# Approximate values from a learned model

ML-HSE06 hybrid DFT gives (TeO₂)₂(C₂O₄)(OH)₂·2H₂O in P1̄ a clamped-ion dielectric permittivity ε(∞) of 3.1.
ML-r²SCAN+rVV10 predicts that a film of Mg₂PN₃ (100) on Ru (0001) (remark: this method failed a lab check) has a work of separation of 2.0 J m⁻².
ML-HSE06 hybrid DFT gives Bi₄MoO₄F₁₂ in P1 an estimated band gap of 3.2 eV.
ML-r²SCAN+rVV10 with HSE06 band edges gives a Cu (100) contact to BaTiSi₃O₉ (112̄0) (remark: this method failed a lab check) an n-type SBH of 1.2 eV.
ML-r²SCAN+rVV10 predicts that PbCN₂ in Pnma (remark: without LO-TO splitting) has an ω_max(Γ) of 2119 cm⁻¹.
ML-DD-RSH-CAM gives silicon-site zinc in SiC in P6₃mc (remark: further charges may be stable) a (0/-) CTL above the VBM of 0.8 eV.
ML-r²SCAN+rVV10 with HSE06 band edges predicts that Pm-3m RuAl(110) on F-43m ScPdSb(110) (remark: this method failed a lab check) has an n-type SBH of 0.4 eV.
ML-r²SCAN+rVV10 with HSE06 band edges gives Pca21 Bi2MoO6(100) on Pnma LaYO3(110) a valence-band offset (Bi₂MoO₆ minus LaYO₃) of -0.1 eV.
ML-r²SCAN+U predicts that C and V on each other's sites in VCCl6 in R-3 (charge: 0) has a defect formation energy E_form of a closely spaced antisite pair of 3.0 eV.
ML-HSE06 hybrid DFT gives NaMgZnAlS₄ in Pc an estimated band gap of 4.2 eV.
ML-r²SCAN+rVV10 with HSE06 band edges predicts that Pm-3m ZrRu(100) on P-62m CaAgP(10-10) (remark: this method failed a lab check) has an n-type SBH of 0.0 eV.
ML-r2SCAN meta-GGA gives KCa₂SiAgO₅ in P2₁2₁2₁ a bulk modulus B_0 of 86 GPa.
ML-r²SCAN+rVV10 predicts that K2Cd3Te4 in Pnma has a bulk modulus B_0 of 22 GPa.
ML-r²SCAN+rVV10 with HSE06 band edges gives Zn (0001) on top of CeO₂ (111) an n-type SBH of 0.8 eV.
ML-r2SCAN meta-GGA gives the (121) face of Pd₁₂P₅ in I4/m a surface energy σ of 1.1 J m⁻².
ML-r²SCAN with HSE06 band edges predicts that Sn on O-terminated diamond(110) (remark: this method failed a lab check) has an n-type SBH of 3.9 eV.